Task: estimate the ML-r²SCAN result for Mg2Pd [Cmcm].
Answer: electron-phonon resistivity at 300 K 7.1 μΩ cm

Q: What does ML-r²SCAN give for Ir2Hf3Y [Fmm2, #42]?
A: The electron-phonon resistivity at 300 K is 99 μΩ cm.

Q: What does ML-GGA-PBEsol give for Ti5V5Ni2Ru12 [Immm]?
A: The electron-phonon resistivity at 300 K is 33.0 μΩ cm.

Q: What does ML-r²SCAN give for BaRhIn [P21/c]?
A: The electron-phonon resistivity at 300 K is 83 μΩ cm.

Q: What does ML-r²SCAN give for PtCrMo2N [C2/m, #12]?
A: The electron-phonon resistivity at 300 K is 57 μΩ cm.

Q: What does ML-r²SCAN give for Al15MgTb4 [R-3m, #166]?
A: The electron-phonon resistivity at 300 K is 20.2 μΩ cm.

Q: What does ML-r²SCAN give for AlNaGe [P4/nmm, #129]?
A: The electron-phonon resistivity at 300 K is 93 μΩ cm.

Task: estimate the ML-PBEsol + SOC result for BaNi2Cu3 [Cmcm].
Answer: electron-phonon resistivity at 300 K 27.1 μΩ cm

Q: What does ML-GGA-PBEsol give for FeP [Pnma]?
A: The electron-phonon resistivity at 300 K is 60 μΩ cm.

Task: estimate the ML-r²SCAN result for CdRhHo4 [Pbcm, #57].
Answer: electron-phonon resistivity at 300 K 138 μΩ cm

Task: estimate the ML-r²SCAN result for ScCuSn [Pnma].
Answer: electron-phonon resistivity at 300 K 39.9 μΩ cm

Q: What does ML-PBEsol + SOC give for Zr6CoSb5Pd3 [P63/mmc]?
A: The electron-phonon resistivity at 300 K is 102 μΩ cm.

Task: estimate the ML-PBEsol + SOC result for CoTe [P63/mmc].
Answer: electron-phonon resistivity at 300 K 34.3 μΩ cm

Q: What does ML-r²SCAN give for Ni6Cu6CoGa3 [P4/mmm, #123]?
A: The electron-phonon resistivity at 300 K is 9.4 μΩ cm.

Q: What does ML-r²SCAN give for Ba2AgZnN [P21/m]?
A: The electron-phonon resistivity at 300 K is 77 μΩ cm.

Task: estimate the ML-r²SCAN result for Ba3ZrZn2Ag3 [Amm2].
Answer: electron-phonon resistivity at 300 K 109 μΩ cm

Q: What does ML-r²SCAN give for Ga2NiZr6 [P-62m, #189]?
A: The electron-phonon resistivity at 300 K is 74 μΩ cm.

Q: What does ML-PBEsol + SOC give for ScWP [P-62m]?
A: The electron-phonon resistivity at 300 K is 74 μΩ cm.

Task: estimate the ML-r²SCAN result for FeMn5V6 [Immm, #71].
Answer: electron-phonon resistivity at 300 K 14.4 μΩ cm

Q: What does ML-r²SCAN give for BiSb4Te2 [C2/m]?
A: The electron-phonon resistivity at 300 K is 65 μΩ cm.

Q: What does ML-r²SCAN give for Cr4Si3 [Pbcm, #57]?
A: The electron-phonon resistivity at 300 K is 119 μΩ cm.

Task: estimate the ML-r²SCAN result for Zr3BeV3B10Pd [P-4m2, #115].
Answer: electron-phonon resistivity at 300 K 25.9 μΩ cm

Task: estimate the ML-r²SCAN result for Al2Hf10Ba3Si6Ge4 [P3m1, #156].
Answer: electron-phonon resistivity at 300 K 44.6 μΩ cm

Q: What does ML-GGA-PBEsol give for V4C3 [Cmmm, #65]?
A: The electron-phonon resistivity at 300 K is 24.2 μΩ cm.

Q: What does ML-GGA-PBEsol give for FeMo2 [I4/mmm]?
A: The electron-phonon resistivity at 300 K is 15.8 μΩ cm.

Q: What does ML-r²SCAN give for Mn3Sc2Si [P4_2/mmc, #131]?
A: The electron-phonon resistivity at 300 K is 83 μΩ cm.

Task: estimate the ML-r²SCAN result for Ba5Hf4Se [I4/mmm].
Answer: electron-phonon resistivity at 300 K 110 μΩ cm

Task: estimate the ML-r²SCAN result for InVRu2 [Fm-3m, #225].
Answer: electron-phonon resistivity at 300 K 38.3 μΩ cm

Q: What does ML-r²SCAN give for Ti5ZnBi3 [P63/mcm]?
A: The electron-phonon resistivity at 300 K is 70 μΩ cm.

Task: estimate the ML-r²SCAN result for Co2Nb21Lu5B6C6 [R3m, #160].
Answer: electron-phonon resistivity at 300 K 124 μΩ cm

Task: estimate the ML-GGA-PBEsol result for Y4C2IBr [R-3m, #166].
Answer: electron-phonon resistivity at 300 K 56 μΩ cm

Q: What does ML-GGA-PBEsol give for Sn3Be4Hf3LuSi [P-6m2, #187]?
A: The electron-phonon resistivity at 300 K is 17.1 μΩ cm.